Machine-learning estimates, not calculations

We ran ML-r2SCAN+rVV10 on rock-salt TbTe(100)/tetragonal K2PdCl4(001) (remark: this method failed a lab check: work of separation) and found that its separation work is 0.78 J/m².

When cubic CoAl(100)/stannite Ag2ZnSnS4(103) is calculated with ML-r2SCAN+rVV10 (remark: this method failed a lab check: work of separation), the separation work is 3.52 J/m².

When orthorhombic Pd2B(101)/L10 NbIr(100) is calculated with ML-r2SCAN+rVV10, the separation work is 4.25 J/m².

We ran ML-r2SCAN+rVV10 on P-6m2 WC(10-10) on Cmcm AgCuS(110) (remark: this method failed a lab check: work of separation) and found that its separation work is 1.87 J/m².

We ran ML-r2SCAN+rVV10 on tetragonal RbAgO(110)/chalcopyrite CaGeN2(110) and found that its separation work is 0.71 J/m².

We ran ML-r2SCAN+rVV10 on fcc Cu(111)/cubic Fe(100) and found that its separation work is 3.25 J/m².

We ran ML-r2SCAN+rVV10 on P-3m1 PtSe2(0001) on Cc Cu2GeS3(010) (remark: this method failed a lab check: work of separation) and found that its separation work is 0.27 J/m².

We ran ML-r2SCAN+rVV10 on fcc Ag(110)/orthorhombic ScAlO3(001) (remark: this method failed a lab check: work of separation) and found that its separation work is 0.99 J/m².

When Pm-3m YAg(111) on I4/m Ti5Te4(110) is calculated with ML-r2SCAN+rVV10, the separation work is 1.28 J/m².

When tetragonal Cu2S(100)/half-Heusler LiZnP(110) is calculated with ML-r2SCAN+rVV10, the separation work is 0.83 J/m².

When P63/mmc InSe(0001) on P-3m1 BaMg2Bi2(0001) is calculated with ML-r2SCAN+rVV10, the separation work is 0.31 J/m².

We ran ML-r2SCAN+rVV10 on L10 MnPt(110)/orthorhombic NaAlF4(010) (remark: this method failed a lab check: work of separation) and found that its separation work is 0.4 J/m².